Machine-learning estimates, not calculations

formula & symmetry & system & theory & remark & result \\
\hline
ordered Hf0.5Zr0.5O2 & No. 7 & substitutional Sr on the Zr site neighboring an interstitial Cr atom, ordered alloy structure & estimated HSE06 & - & binding energy (positive if they attract) (Sr_Zr(-2) + Cr_i(0) → Sr_Zr–Cr_i(-2)) 0.38 eV \\
α-quartz SiO2 & - & interstitial F atom neighboring an O interstitial & ML-estimated HSE06 & - & binding energy (positive if they attract) (F_i(-1) + O_i(0) → F_i–O_i(-1)) 0.91 eV \\
wurtzite AlN & P63mc & Ga on Al's site next to interstitial Na & ML-predicted HSE06 & shallow levels aren't counted & transition level above valence band (+1/-1) 5.26 eV \\
InGaZnO4 & No. 10 & substitutional Al on the In site neighboring substitutional Te on the O site, ordered alloy structure & surrogate HSE06 & - & binding energy (positive if they attract) (Al_In(0) + Te_O(+2) → Al_In–Te_O(+2)) 0.78 eV \\
polar orthorhombic HfO2 & No. 29 & substitutional Mn on the Hf site neighboring substitutional Y on the Hf site & ML-predicted HSE06 & - & binding energy (positive if they attract) (Mn_Hf(-1) + Y_Hf(-1) → Mn_Hf–Y_Hf(-2)) -0.03 eV \\
tetragonal ZrO2 & - & O-vacancy-assisted migration of O-site Cl, q=+1 & ML-predicted r2SCAN & - & migration barrier 2.57 eV \\
cuprite Cu2O & - & O vacancy neighboring an interstitial Co atom & ML-predicted HSE06 & shallow levels aren't counted & transition level above valence band (+2/+1) 0.59 eV \\
rutile SnO2 & No. 136 & substitutional P on the O site neighboring substitutional Ta on the Sn site & ML-estimated HSE06 & shallow levels aren't counted & transition level above valence band (+2/+1) 1.7 eV \\